Compound  Symmetry  Case  Functional  Remark  Result
Ho$_{2}$TaC$_{2}$  No. 136  -  ML-DFT-r2SCAN  -  plasma frequency 2.46 eV
C$_{5}$H$_{10}$ClNO  No. 19  at 300 K  ML-DFT-r2SCAN  -  lattice contribution to thermal conductivity in the isotopically pure limit 1.20 W/mK
Pd alloyed with Cr (T = 450 K)  -  -  ML-DFT-r2SCAN  -  ΔG$_{seg}$ at grain boundaries -0.07 eV
InAs/In$_{0.4375}$Ga$_{0.5625}$As$_{0.125}$Sb$_{0.875}$ interface on a (001) GaSb substrate  -  -  ML-HSE06 with spin–orbit coupling  this method failed a lab check  VBO (InAs − In$_{0.4375}$Ga$_{0.5625}$As$_{0.125}$Sb$_{0.875}$) -0.64 eV